Task: estimate the ML-HSE result for HfHg [P4/nmm, No. 129].
Answer: estimated band gap 0.00 eV

Task: estimate the ML-HSE result for Ga2Mg2Se5 [P-3m1, No. 164].
Answer: estimated band gap 1.41 eV

Q: What does an ML model of an optimally tuned hybrid with spin-orbit coupling give for BiNTe [Pbca, No. 61]?
A: The estimated band gap is 0.74 eV.

Q: What does ML-HSE give for O3Tl4 [P21/m, No. 11]?
A: The estimated band gap is 1.35 eV.

Q: What does ML-DD-r2SCANH with spin-orbit coupling give for Ag2AsSbSe4 [P1, No. 1]?
A: The estimated band gap is 1.06 eV.

Task: estimate the ML-HSE result for BrHfLa3O [I41md, No. 109].
Answer: estimated band gap 0.00 eV

Task: estimate the ML-HSE result for C5H10Sn2N4S2 [P2/c, No. 13].
Answer: estimated band gap 3.82 eV

Q: What does ML-HSE give for Ba2Cu2O6SrZn [P4/mmm, No. 123]?
A: The estimated band gap is 2.01 eV.

Q: What does ML-HSE give for CoCuNiSe4 [Cmme, No. 67]?
A: The estimated band gap is 0.00 eV.

Task: estimate the ML-HSE result for Er3S6Sc [Pnnm, No. 58] (remark: 4f levels left out).
Answer: estimated band gap 1.34 eV

Q: What does ML-HSE give for Mn3Ag2 [I4/mmm]?
A: The estimated band gap is 0.00 eV.

Q: What does ML-HSE give for Cl2HfN2Si [Pmm2, No. 25]?
A: The estimated band gap is 3.17 eV.